1. orthorhombic Bi$_2$S$_3$(100)/orthorhombic Ca$_2$Sn(100) interface: ML-r2SCAN+rVV10 (remark: this method failed a lab check) work of separation W$_{sep}$ 1.28 J/m2